# Values estimated by a neural network

zinc telluride, point defect H_i, under the most favorable growth conditions for the defect by ML-r2SCAN+rVV10 with HSE06 band edges (remark: further charges may be stable) -> midgap formation energy 2.19 eV
GeSi7C8 (space group P-4m2), point defect N_C, under the most favorable growth conditions for the defect by ML-r2SCAN with HSE06 band edges (remark: further charges may be stable) -> midgap formation energy 0.03 eV
CdBeSe2 (space group Pna2_1), point defect H_i, under the most favorable growth conditions for the defect by ML-r2SCAN with HSE06 band edges (remark: further charges may be stable) -> midgap formation energy 2.07 eV
Ba3ZrSe5 (space group I4/mcm), point defect Se_i, under the most favorable growth conditions for the defect by ML-r2SCAN+rVV10 with HSE06 band edges (remark: further charges may be stable) -> midgap formation energy 0.75 eV
InAl7O12 (space group R-3), point defect H_i by an ML model of the study of a defect (r2SCAN, against HSE06's band edges) (remark: further charges may be stable) -> defect formation energy (DFE) with E_F at the center of the band gap, under defect-favoring growth conditions 1.52 eV
Ca3Al3SbSi2O14 (space group P321), point defect P_i by an ML model of the study of a defect (r2SCAN, against HSE06's band edges, with one trapped carrier's self-interaction removed) (remark: further charges may be stable) -> defect formation energy (DFE) with E_F at the center of the band gap, under defect-favoring growth conditions 5.25 eV
Li4TaNb3O12 (space group R3), point defect Fe_Nb by an ML model of the study of a defect (r2SCAN, against HSE06's band edges, with one trapped carrier's self-interaction removed) (remark: further charges may be stable) -> defect formation energy (DFE) with E_F at the center of the band gap, under defect-favoring growth conditions 0.69 eV
Cu2BeSnS4 (space group I-42m), point defect H_i, under the most favorable growth conditions for the defect by ML-r2SCAN with HSE06 band edges (remark: further charges may be stable) -> midgap formation energy 1.62 eV
RhSbS3 (space group Pnma), point defect F_S, under the most favorable growth conditions for the defect by ML-r2SCAN with HSE06 band edges (remark: further charges may be stable) -> midgap formation energy 0.95 eV
Sc8BiSb7O24 (space group R-3), interstitial Sc, in the growth that favours it most by ML-r2SCAN with HSE06 band edges (remark: further charges may be stable) -> midgap formation energy 4.40 eV
Cu2CdGeS2Se2 (space group Fmm2), point defect Ag_i, under the most favorable growth conditions for the defect by ML-r2SCAN+rVV10 with HSE06 band edges (remark: further charges may be stable) -> midgap formation energy 1.45 eV
CaCuSbTe3 (space group P21/m), Sb vacancy, in the growth that favours it most by ML-r2SCAN+rVV10 with HSE06 band edges (remark: further charges may be stable) -> midgap formation energy -0.10 eV
SrBa2Sb2 (space group Cmcm), Sr on Ba's site, in the growth that favours it most by ML-r2SCAN+rVV10 with HSE06 band edges (remark: further charges may be stable) -> midgap formation energy 0.11 eV
MgZn3O4 (space group Cm), point defect Vac_O, under the most favorable growth conditions for the defect by ML-r2SCAN with HSE06 band edges (remark: further charges may be stable) -> midgap formation energy 0.64 eV
Y3Ga5O12 (space group Ia-3d), Cu on Ga's site by an ML model of the study of a defect (r2SCAN, against HSE06's band edges) (remark: further charges may be stable) -> defect formation energy (DFE) with E_F at the center of the band gap, under defect-favoring growth conditions 0.72 eV
scandium(III) oxide (space group Fddd), point defect H_i by an ML model of the study of a defect (r2SCAN, against HSE06's band edges) (remark: further charges may be stable) -> defect formation energy (DFE) with E_F at the center of the band gap, under defect-favoring growth conditions 0.76 eV
lanthanum gallate (space group Pnma), point defect Cr_Ga, under the most favorable growth conditions for the defect by ML-r2SCAN with HSE06 band edges (remark: further charges may be stable) -> midgap formation energy -0.05 eV
Ba6TiO8 (space group Fm-3m), Ba vacancy, in the growth that favours it most by ML-r2SCAN with HSE06 band edges (remark: further charges may be stable) -> midgap formation energy -0.08 eV
ZnSiP2 (space group I-42d), Ho on Zn's site, in the growth that favours it most by ML-r2SCAN with HSE06 band edges (remark: further charges may be stable) -> midgap formation energy 2.22 eV
tetragonal barium magnesium disilicate, point defect Mg_Ba, under the most favorable growth conditions for the defect by ML-r2SCAN with HSE06 band edges (remark: further charges may be stable) -> midgap formation energy 1.64 eV
LiNpO2(PO4) (space group P-1), interstitial Np, in the growth that favours it most by ML-r2SCAN with HSE06 band edges (remark: further charges may be stable) -> midgap formation energy 3.09 eV
AsSc(BO3)2 (space group R-3), point defect Vac_O, under the most favorable growth conditions for the defect by ML-r2SCAN with HSE06 band edges (remark: further charges may be stable) -> midgap formation energy 3.09 eV
La2SnS5 (space group Pbam), interstitial H, in the growth that favours it most by ML-r2SCAN with HSE06 band edges (remark: further charges may be stable) -> midgap formation energy 0.58 eV
Ba2ZnHfTe5 (space group Cmc2_1), point defect Cr_Ba, under the most favorable growth conditions for the defect by ML-r2SCAN with HSE06 band edges (remark: further charges may be stable) -> midgap formation energy 1.42 eV
ScGaTe2Se (space group P2_1/c), point defect Vac_Sc, under the most favorable growth conditions for the defect by ML-r2SCAN+rVV10 with HSE06 band edges (remark: further charges may be stable) -> midgap formation energy 1.45 eV
Sb8Se9S3 (space group P-1), point defect Co_Sb by an ML model of the study of a defect (r2SCAN+rVV10, against HSE06's band edges) (remark: further charges may be stable) -> defect formation energy (DFE) with E_F at the center of the band gap, under defect-favoring growth conditions 1.17 eV
LaBiO3 (space group Pnma), interstitial Zn, in the growth that favours it most by ML-r2SCAN with HSE06 band edges (remark: further charges may be stable) -> midgap formation energy 2.69 eV
LaCuO2 (space group R-3m), Sc on Cu's site, in the growth that favours it most by ML-r2SCAN with HSE06 band edges (remark: further charges may be stable) -> midgap formation energy 4.57 eV
ZnBe4Te5 (space group I-4m2), point defect Li_Zn, under the most favorable growth conditions for the defect by ML-r2SCAN+rVV10 with HSE06 band edges (remark: further charges may be stable) -> midgap formation energy -0.34 eV
InP (space group F-43m), Er on In's site, in the growth that favours it most by ML-r2SCAN+rVV10 with HSE06 band edges (remark: further charges may be stable) -> midgap formation energy 1.62 eV
PbSnTe2 (space group P4/mmm), point defect Ag_i by an ML model of the study of a defect (r2SCAN+rVV10, against HSE06's band edges) (remark: further charges may be stable) -> defect formation energy (DFE) with E_F at the center of the band gap, under defect-favoring growth conditions 1.08 eV
Cs2KAl3F12 (space group R-3m), interstitial K, in the growth that favours it most by ML-r2SCAN with HSE06 band edges (remark: further charges may be stable) -> midgap formation energy -0.27 eV